Machine-learning estimates, not calculations

Q: What does ML-estimated r2SCAN+rVV10 give for tetragonal SrS2(001) deposited on cubic HgF2(100)?
A: The work of separation is 2.45 J/m².

Q: What does ML-estimated r2SCAN+rVV10 give for body-centered cubic Na(110) deposited on orthorhombic OsP2(010) (remark: this method failed a lab check: work of separation)?
A: The work of separation is 1.41 J/m².

Task: estimate the ML-estimated r2SCAN+rVV10 result for hexagonal AuSn(10-11) deposited on rhombohedral AgScO2(01-12) (remark: this method failed a lab check: work of separation).
Answer: work of separation 0.9 J/m²

Task: estimate the ML-estimated r2SCAN+rVV10 result for I4/mmm WSi2(101) on Pnma BaCu2Se2(001) (remark: this method failed a lab check: work of separation).
Answer: work of separation 2.08 J/m²

Q: What does ML-estimated r2SCAN+rVV10 give for Im-3m K(100) on C2/m NbTe2(20-1)?
A: The work of separation is 0.93 J/m².

Q: What does ML-estimated r2SCAN+rVV10 give for orthorhombic Ta3S2(010) deposited on cubic BaS(100) (remark: this method failed a lab check: work of separation)?
A: The work of separation is 0.41 J/m².

Q: What does ML-estimated r2SCAN+rVV10 give for hexagonal NbSi2(10-10) deposited on cubic LaSn3(110)?
A: The work of separation is 2.4 J/m².

Q: What does ML-estimated r2SCAN+rVV10 give for cubic CoSi2(110) deposited on layered perovskite Ca3Ti2O7(100) (remark: this method failed a lab check: work of separation)?
A: The work of separation is 1.05 J/m².